# Surrogate-model predictions for real and hypothetical materials

We ran ML-HSE06 + SOC on the ZnTe₀.₅S₀.₅–Al₀.₁₈₇₅Ga₀.₈₁₂₅As₀.₈₁₂₅P₀.₁₈₇₅ heterointerface, pseudomorphic on GaAs(001) (remark: this method failed a lab check) and found that its conduction band offset (second layer relative to the first layer) is -0.23 eV.